Estimates for ideal, clean interfaces

Formula & Theory & Remark & Result \\
\hline
Pm$\bar{3}$n trimolybdenum silicide (100) on top of Pm$\bar{3}$m lanthanum aluminate (100) & ML-r2SCAN+rVV10 & this method failed a lab check: work of separation & interface separation energy 1.69 J/m2 \\
P4$_2$/mnm tantalum dioxide (100) on top of Fm$\bar{3}$m calcium sulfide (100) & ML-r2SCAN+rVV10 & this method failed a lab check: work of separation & interface separation energy 0.52 J/m2 \\
Pmmn Cu$_3$Sn(100) on top of C2/c niobium pentoxide (100) & ML-r2SCAN+rVV10 & this method failed a lab check: work of separation & interface separation energy 0.96 J/m2 \\
Pm-3m ThRh3(110) on P-62m Pd2Si(10-10) & ML-r2SCAN+rVV10 & - & interface separation energy 4.16 J/m2 \\
I41md NbP(001) on Pm-3m ThRh3(100) & ML-r2SCAN+rVV10 & - & interface separation energy 5.2 J/m2 \\
cobalt aluminide (110)–scandium disilicate (110) interface & ML-r2SCAN+rVV10 & this method failed a lab check: a work of adhesion's change between two substrates & work of interfacial separation per unit area 0.81 J/m2 \\
P6$_3$/mmc samarium(0001) on top of Fm$\bar{3}$m thorium mononitride (100) & ML-r2SCAN+rVV10 & - & interface separation energy 2.17 J/m2 \\
P-3m1 PtTe2(0001) on I4/mcm CuAl2(110) & ML-r2SCAN+rVV10 & - & interface separation energy 0.86 J/m2 \\
I4/mmm zirconium dihydride (101) on top of F$\bar{4}$3m indium antimonide (100) & ML-r2SCAN+rVV10 & this method failed a lab check: work of separation & interface separation energy 1.18 J/m2 \\
Pm$\bar{3}$m ScPd$_3$(100) on top of P6$_3$/mmc osmium(0001) & ML-r2SCAN+rVV10 & - & interface separation energy 4.3 J/m2 \\
P4$_2$/n Zr$_3$Si(110) on top of Fd$\bar{3}$m HfW$_2$(110) & ML-r2SCAN+rVV10 & - & interface separation energy 5.08 J/m2 \\
R$\bar{3}$m SrNiF$_6$(10$\bar{1}$0) on top of Fm$\bar{3}$m strontium sulfide (100) & ML-r2SCAN+rVV10 & - & interface separation energy 0.87 J/m2 \\
P63/mmc C(0001) on Fm-3m CdF2(110) & ML-r2SCAN+rVV10 & this method failed a lab check: work of separation & interface separation energy 0.32 J/m2 \\
P4/mmm iron platinum (001) on top of P6$_3$/mmc AuSn(10$\bar{1}$0) & ML-r2SCAN+rVV10 & - & interface separation energy 2.81 J/m2 \\
Fm$\bar{3}$m cesium tellurium bromide (100) on top of Pnma calcium titanate (010) & ML-r2SCAN+rVV10 & - & interface separation energy 0.24 J/m2 \\
Fm-3m Ag(111) on F-43m AlAs(110) & ML-r2SCAN+rVV10 & this method failed a lab check: work of separation & interface separation energy 1.15 J/m2 \\